Surrogate-model predictions

Formula, Theory, Remark, Work of separation [J/m²]
orthorhombic HfTe5 (010) deposited on cubic Fe (111), ML-estimated r²SCAN+rVV10, -, 1.57
I4/mmm La2BiO2(101) on Fm-3m ZrN(100), ML-estimated r²SCAN+rVV10, -, 1.28
K (110) on Y-terminated aluminium diboride-type YB2 (11−21), ML-estimated r²SCAN+rVV10, "this method has passed no lab check, and failed one on pairs that react", 0.58
Im-3m V(100) on P42/mnm SnO2(100), ML-estimated r²SCAN+rVV10, this method failed a lab check: work of separation, 4.7
hexagonal NbAu2 (10-10) deposited on hexagonal PtSn (10-11), ML-estimated r²SCAN+rVV10, -, 3.77
tetragonal Mo2B (101) deposited on tetragonal Cu2WS4 (001), ML-estimated r²SCAN+rVV10, this method failed a lab check: work of separation, 1.84
Sc (0001) on rutile-type SnO2 (100), ML-estimated r²SCAN+rVV10, this method failed a lab check: a work of adhesion's change between two substrates, 6.07
Pb (001) on V-terminated A15-type V3Si (001), ML-estimated r²SCAN+rVV10, "this method has passed no lab check, and failed one on pairs that react", 2.03
α-Al (100) deposited on L12 TmIn3 (100), ML-estimated r²SCAN+rVV10, -, 1.8
cubic LaSb (100) deposited on monoclinic Pt5Se4 (001), ML-estimated r²SCAN+rVV10, -, 1.41
cubic Laves phase YRh2 (100) deposited on tetragonal MnGa (001), ML-estimated r²SCAN+rVV10, -, 3.81
R-3 CaSnO3(10-14) on P-4m2 Si3Ge(110) [diamond structure (100)], ML-estimated r²SCAN+rVV10, -, 1.54
Cmcm ScSi(111) on C2/m CuAl(11-2), ML-estimated r²SCAN+rVV10, -, 2.46
CsCl-type TbMg (110) deposited on hexagonal SrPd5 (0001), ML-estimated r²SCAN+rVV10, -, 3.83
α-Al (110) deposited on rhombohedral BaGeF6 (10-10), ML-estimated r²SCAN+rVV10, this method failed a lab check: work of separation, 0.41
hexagonal WC (11-20) deposited on orthorhombic MgTi2O5 (001), ML-estimated r²SCAN+rVV10, this method failed a lab check: work of separation, 2.57